1. CaZn5In2 [Immm]: ML-r²SCAN imaginary dielectric function ε_2 (interband only) at 1.25 eV 36
2. Y₃Ga₁₁ [Immm]: ML-r²SCAN imaginary dielectric function ε_2 (interband only) at 0.75 eV 79
3. YAlAs₂ [Cmmm]: ML-r²SCAN atomization energy per atom 4.4 eV/atom
4. Mg₄TlTeSe₂ [P2/m]: ML-r²SCAN+rVV10 633 nm reflectance 33 %